Estimated by a model fitted to DFT

compound & functional & remark & work of separation [J/m²] \\
\hline
tetragonal Pt$_{2}$Si (101) on top of orthorhombic SrH$_{2}$ (100) & ML-r2SCAN+rVV10 & this method failed a lab check: work of separation & 2.13 \\
orthorhombic Y$_{3}$Ge$_{5}$ (001) on top of cubic GaAs (100) & ML-r2SCAN+rVV10 & this method failed a lab check: work of separation & 2.05 \\
monoclinic CoGe (100) on top of orthorhombic NiGe (011) & ML-r2SCAN+rVV10 & - & 2.46 \\
cubic LaAlO$_{3}$ (110) on top of cubic RbI (100) & ML-r2SCAN+rVV10 & - & 0.33 \\
cubic CoSi$_{2}$ (110) on top of hexagonal InN (10$\bar{1}$0) & ML-r2SCAN+rVV10 & this method failed a lab check: work of separation & 2.23 \\
Cu (001)/Si$_{3}$N$_{4}$ (10$\bar{1}$0) (α-silicon nitride structure) & ML-r2SCAN+rVV10 & this method failed its lab check & 2.25 \\
cubic TmMg (100) on top of stannite-type Cu$_{2}$CdGeTe$_{4}$ (001) & ML-r2SCAN+rVV10 & this method failed a lab check: work of separation & 2.52 \\
B2 LiTl (111) on top of cubic InP (100) & ML-r2SCAN+rVV10 & this method failed a lab check: work of separation & 1.46 \\
monoclinic V$_{2}$O$_{5}$ (001) on top of orthorhombic KCuO$_{2}$ (110) & ML-r2SCAN+rVV10 & - & 0.49 \\
Fd-3m Bi2Ir2O7(100) on Fm-3m TmN(100) & ML-r2SCAN+rVV10 & this method failed a lab check: work of separation & 1.47 \\
cubic PbTe (100) on top of trigonal SrMg$_{2}$As$_{2}$ (0001) & ML-r2SCAN+rVV10 & - & 0.54 \\
Fm-3m Ag(111) on Fm-3m SrCl2(110) & ML-r2SCAN+rVV10 & this method failed a lab check: work of separation & 0.47 \\
tetragonal HfH$_{2}$ (112) on top of hexagonal Re (0001) & ML-r2SCAN+rVV10 & - & 3.5 \\
NaCl-type ErAs (100) on top of hexagonal close-packed Os (0001) & ML-r2SCAN+rVV10 & - & 2.73 \\
I41/amd ThSiO4(110) on Pna21 ZnCl2(110) & ML-r2SCAN+rVV10 & - & 0.95 \\
Fm-3m Au(111) on F-43m TmNiSb(110) & ML-r2SCAN+rVV10 & this method failed a lab check: work of separation & 2.16 \\
tetragonal Ba$_{2}$HfS$_{4}$ (001) on top of cubic CaO (100) & ML-r2SCAN+rVV10 & - & 0.48 \\
P21/c La2Si2O7(001) on I-42d ZnCN2(100) & ML-r2SCAN+rVV10 & - & 1.59 \\
Tl(0001) on VC(110) (rock salt structure) & ML-r2SCAN+rVV10 & this method has passed no lab check, and failed one on pairs that react & 1.83 \\
R-3m NaTmS2(10-14) on Pnma BaH2(100) & ML-r2SCAN+rVV10 & - & 0.91 \\
Pm-3m RuAl(110) on C2/c Al2Ge2O7(11-1) & ML-r2SCAN+rVV10 & this method failed a lab check: work of separation & 1.37 \\
cubic VN (100) on top of orthorhombic CrB (010) & ML-r2SCAN+rVV10 & - & 5.58 \\
orthorhombic Ru$_{4}$Si$_{3}$ (001) on top of CaCu5-type YCo$_{5}$ (10$\bar{1}$0) & ML-r2SCAN+rVV10 & - & 4.5 \\
hexagonal LaGa$_{2}$ (0001) on top of α-Co$_{2}$Si (001) & ML-r2SCAN+rVV10 & - & 3.32 \\
Pnma Pt3Ge2(001) on R-3m Sb2Te3(0001) & ML-r2SCAN+rVV10 & this method failed a lab check: work of separation & 0.54 \\
cubic NiAl (110) on top of tetragonal Ga$_{2}$Te$_{5}$ (121) & ML-r2SCAN+rVV10 & this method failed a lab check: work of separation & 1.34 \\
tetragonal SrGa$_{4}$ (101) on top of monoclinic TaSb$_{2}$ (20$\bar{1}$) & ML-r2SCAN+rVV10 & - & 1.39 \\
trigonal Pr$_{2}$O$_{3}$ (0001) on top of orthorhombic Sr$_{2}$PdO$_{3}$ (001) & ML-r2SCAN+rVV10 & - & 1.37 \\
I4/mcm Ir3Si(001) on I-43d Sc4C3(100) & ML-r2SCAN+rVV10 & this method failed a lab check: work of separation & 3.9 \\
tetragonal Ir$_{3}$Si (001) on top of hexagonal Zn (0001) & ML-r2SCAN+rVV10 & - & 3.65 \\
rhombohedral CdCN$_{2}$ (01$\bar{1}$2) on top of corundum-type Cr$_{2}$O$_{3}$ (01$\bar{1}$2) & ML-r2SCAN+rVV10 & - & 1.03 \\
F-43m AlP(110) on P42/mnm ZnF2(100) & ML-r2SCAN+rVV10 & - & 1.65 \\